Surrogate-model predictions

According to estimated HSE06, Mn on the Ga site next to a C_i interstitial in wurtzite GaN [P63mc] (remark: shallow levels aren't counted) has a transition level above valence band (+1/0) of 1.35 eV.
According to surrogate HSE06, Li replacing an Al atom beside a C atom occupying an O site in α-Al2O3 has a Fermi-level-dependent binding energy at the valence band's top of 2.77 eV.
At the surrogate HSE06 level, cadmium substituting for magnesium next to an extra, interstitial beryllium atom in rock-salt MgO (remark: shallow levels aren't counted) shows a distance of the +1/0 level below the conduction band of 1.2 eV.
At the ML-predicted HSE06 level, a complex of Y in place of one Si atom and a Cu interstitial in orthorhombic Si2N2O shows a binding energy (positive if they attract) (Y_Si(-1) + Cu_i(-1) → Y_Si–Cu_i(-2)) of -0.01 eV.
At the ML-estimated HSE06 level, the H_i defect immediately neighbouring S at a site normally held by O in HfZrO4 [Pc] (an ordered alloy) (remark: shallow levels aren't counted) shows a transition level above valence band (+7/+5) of 0.96 eV.
At the ML-r2SCAN level, interstitial Mn with charge +2 in rutile GeO2 shows an energy barrier for diffusion (excluding formation) of 0.47 eV.
At the estimated HSE06 level, the Fe interstitial as a nearest neighbour of substitutional P on the Zr site in monoclinic ZrO2 shows a binding energy (positive if they attract) (Fermi level at the conduction band's bottom) of 1.35 eV.
At the ML-r2SCAN level, the -4 state of Sr_Ga + V_Ga complex in β-Ga2O3 shows a long-range migration barrier of 2.36 eV.
At the estimated HSE06 level, the F_O-Li_i pair in romarchite (SnO) shows a binding energy (positive if they attract) (between neutral defects) of -0.18 eV.
At the surrogate HSE06 level, a Cu_i interstitial paired with interstitial N in cubic In2O3 (remark: shallow levels aren't counted) shows a thermodynamic +1/0 level above the valence band of 1.91 eV.
At the ML-predicted r2SCAN level, interstitial Hf diffusion in Ge [Fd-3m] (diamond-cubic, charge +1) shows a rate-limiting migration barrier of 1.86 eV.
According to surrogate r2SCAN, As interstitial [0] in β-Si3N4 has a migration barrier of 0.27 eV.
According to surrogate HSE06, a complex of a Ca_In substitution and tantalum substituting for gallium in In0.5Ga0.5As, with In and Ga in alternate (001) planes (the real alloy is mostly random) (remark: shallow levels aren't counted) has a +1/0 level, VBM-referenced of 0.63 eV.
At the estimated HSE06 level, a single Cu atom replacing Ga adjacent to substitutional Mg on the Ga site in zinc-blende GaAs [F-43m] (remark: shallow levels aren't counted) shows a position of the 0/-1 level above the VBM of 0.09 eV.
At the ML-HSE06 level, the first-neighbour pair formed by an interstitial F atom and one Be atom in place of a host Ga atom in zinc-blende GaSb (remark: shallow levels aren't counted) shows a transition level for 0/-2 relative to the VBM of 0.43 eV.
According to ML-estimated r2SCAN, interstitial Ta [+1] in zinc-blende CdTe has a long-range migration barrier of 1.09 eV.
According to ML-HSE06, a complex of Ge at a Zn site and substitutional W on the In sublattice in InGaZnO4 [P2/m] (an ordered alloy) has an association energy for Ge_Zn(+2) + W_In(+1) → Ge_Zn–W_In(+3) of -0.58 eV.
According to estimated HSE06, an extra O atom between lattice sites as a nearest neighbour of the Au-on-Si substitution in 4H-SiC [P63mc] has a binding energy evaluated at the conduction band's bottom of -0.81 eV.
According to surrogate HSE06, Cd substituting for Al with the Lu-on-Al substitution as its nearest neighbour in wurtzite AlN has a binding energy (positive if they attract) (Fermi level at mid-gap) of 0 eV.
According to estimated r2SCAN, Be migration by the vacancy mechanism in NiSi2 [Fm-3m] (fluorite-type, on Ni's site, paired with a vacancy of Ni) has an activation energy for migration of 3.27 eV.
According to ML-estimated HSE06, C on Zn's site next to Cl on O's site in wurtzite ZnO (remark: shallow levels aren't counted) has a position of the +3/+1 level above the VBM of 1.48 eV.
At the surrogate r2SCAN level, Ge migration by the interstitial mechanism in Y2O3 [Ia-3] (bixbyite, charge -2) shows a migration energy of 1.3 eV.
At the ML-predicted HSE06 level, the 1NN complex of Y substituting for Si with Zn occupying one Si site in α-quartz SiO2 (remark: shallow levels aren't counted) shows a ε(0/-1) − E_V of 2.37 eV.
According to estimated r2SCAN, Pd interstitial, q = 0 in YF3 [Pnma] (orthorhombic) has a kinetic barrier to long-range diffusion of 0.79 eV.